formula & symmetry & functional & result \\
\hline
ZrSe3 monolayer/Pt3Sn(111) & - & ML-r²SCAN+rVV10 & work of separation without relaxation 1.42 J/m^2 \\
Sr15In & No. 187 & ML-r²SCAN & formation enthalpy -0.05 eV atom⁻¹ \\